Approximate values from a learned model for materials that may not exist (not first-principles results).

ML-r2SCAN meta-GGA predicts that Ba6Bi7Ca3ScTi (102) in P-1 (from the bulk band edges) has an ionization energy of 2.83 eV.

ML-r2SCAN meta-GGA gives ordered Ti0.5Hf2.5C2 (11-1) in C2/m a work function of 3.37 eV.

ML-r²SCAN with HSE06 band edges predicts that an YIr2/4H-SiC(000-1) stack (remark: this method failed a lab check) has an electron barrier height of 1.18 eV.

ML-r2SCAN meta-GGA predicts that AlBiTe3 (001) in Pnma has an ionization energy of 5.32 eV.

ML-r²SCAN with HSE06 band edges predicts that a ZrNi2Si2/N-terminated diamond(100) stack (remark: this method failed a lab check) has an electron barrier height of 3.26 eV.

ML-r2SCAN meta-GGA gives substitutional Ag on the Sn site in O2Sn in P4_2/mnm (remark: further charges may be stable) a (-1/0) thermodynamic transition level above the valence band edge of 1.62 eV.

ML-HSE06 + spin-orbit coupling gives the interface of Si0.03125Ge0.96875 with Si0.40625Ge0.59375 (substrate: GaAs(110)) (remark: this method failed a lab check) a CBM of Si0.40625Ge0.59375 relative to Si0.03125Ge0.96875 of -0.08 eV.

ML-r²SCAN with hybrid band edges gives a-Al0.8In0.2O1.5 on an InSb substrate (remark: a learned potential made the glass; this method failed a lab check) a CBM of Al0.8In0.2O1.5 relative to InSb of 2.10 eV.